B2FeCrO6 in R3 was studied in ML-r²SCAN+U, where its universal anisotropy index A^U equals 0.32.
The (11-20) surface of SrLaPS in R3m, rhombohedral (from the bulk band edges) was studied in ML-DFT-HSE06, where its electron affinity χ equals 2.80 eV.
Within ML-r²SCAN shifted to the HSE06 gap, Mg2MoO5 in C2/m, monoclinic is found to have an absorption threshold for vertical transitions at α = 10 μm⁻¹ of 5.21 eV.
Within ML-DFT-r2SCAN, MoMn3B4 in Imm2, orthorhombic is found to have a Debye temperature of 820 K.
Within ML-DFT-r2SCAN, LaIr2SnPd in P4/nmm is found to have an unscreened free-electron (Drude) plasma energy of 3.31 eV.
Within ML-r²SCAN+rVV10 and r²SCAN, K3Ga3Sb2Te6S3 in Cc is found to have a highest polar longitudinal optical phonon frequency of 364 cm-1.
62.1SiO2·20.7P2O5·17.2Al2O3 glass was studied in ML-r²SCAN+rVV10 (remark: a learned potential made the glass), where its average bond length equals 1.632 Å.
BaTi2CdO6 in P1, triclinic was studied in ML-DFT-r2SCAN, where its birefringence equals 0.125.
a film of V2AlC(0001) (P6_3/mmc) on GeTe(100) (Fm-3m) was studied in ML-r²SCAN+rVV10, where its shortest nearest-neighbour distance across the interface equals 2.47 Å.
Within ML-DFT-r2SCAN, V9Co6Pt4Au6 in R-3m, rhombohedral is found to have an E_coh (SOC) of 4.68 eV per atom.
Rb2LiRhH6 in P-3m1, trigonal was studied in ML-r²SCAN+SOC, where its valence-band spin splitting Δv equals 0.00 meV.
Within ML-r²SCAN+rVV10, against HSE06's band edges, aluminum-site chromium (Cr(Al)) in Al6GaBSb8 in P4, tetragonal is found to have an ionization energy of the deepest defect level, measured from the nearer band edge of 0.465 eV.
N12H24AgI3Se6 in C2/m was studied in ML-r²SCAN+rVV10, where its predicted direct band gap equals 1.53 eV.
TaSe2S in Cmcm, orthorhombic was studied in ML-r²SCAN+rVV10, where its D(EF) equals 0.344 per eV per atom.
Within ML-DFT-r2SCAN, Ta3Nb3Rh2 in Pmm2, orthorhombic is found to have an elastic stiffness constant C66 of 79.9 GPa.
Ba5Ca3Ti2Te8Se4 in P-1, triclinic was studied in ML-DFT-r2SCAN, where its average ħω_LO equals 17.3 meV.
Within ML-r²SCAN+U and HSE06, GdSc6BO12 in Cmm2, orthorhombic is found to have an ionic dielectric constant of 13.5.
AuYAl in Cmcm, orthorhombic was studied in ML-DFT-r2SCAN, where its L* (CIELAB colour) equals 77.7.
Within ML-DFT-r2SCAN, Ga2AsPO8 in P-1, triclinic (at a temperature of 300 K) is found to have a percentage contribution of tunneling to thermal conductivity of 4.9.
NaIO4 in P2_1/c, monoclinic was studied in ML-DFT-r2SCAN, where its phonon free energy Fph(200 K) equals 45.4 meV per atom.
Within ML-r²SCAN+rVV10, La6NiS2 in P-62m, hexagonal is found to have a P(EF) of -1 %.
Within ML-DFT-r2SCAN, Ag4Ti5Hf in P4/mmm, tetragonal is found to have a ρ × λ (worst axis) of 44.8 ×10⁻¹⁶ Ω m².
Within ML-r²SCAN+U, FeAuO3 in P2_1/m, monoclinic (at a temperature of 300 K) is found to have a % of heat-carrying phonon scattering from 4ph processes of 5.68.
Within ML-DFT-r2SCAN, Sc3RhZn2 in P-3m1, trigonal is found to have a bulk-to-shear modulus ratio of 2.12.
Within ML-DFT-r2SCAN, Mn6V9Ag5C3N2 in P-3m1, trigonal is found to have an imaginary part of the interband dielectric function at 5 eV of 8.6.
Within ML-DFT-r2SCAN, Mn2Au3Ir3 in Pm, monoclinic is found to have a largest intraband plasma frequency of 4.14 eV.
Within ML-DFT-r2SCAN, V2RePd9 in P4/mmm, tetragonal is found to have a highest spin moment in any atom-centred sphere of 2.00 μB.
The (0 1 0) surface of ZnAlF5 in Immm, orthorhombic was studied in ML-DFT-r2SCAN, where its predicted surface band gap equals 5.74 eV.
Within ML-r²SCAN+U and HSE06, Fe2(SeO4)3 in P2_1/c, monoclinic is found to have a refractive index of 1.83.
Within ML-r²SCAN+rVV10, Sr4BiAsO in I4mm, tetragonal is found to have a phonon free energy Fph(200 K) of -7.8 meV per atom.
Within ML-r²SCAN+U, NiInW2O8 in P1, triclinic is found to have a shear wave velocity of 2.94 km/s.
Within ML-r²SCAN+rVV10 shifted to the HSE06 gap, C10H9BrClNO2 in P2_1, monoclinic is found to have a photovoltaic efficiency limit of a 0.5 μm film from direct optical transitions of 0.0 %.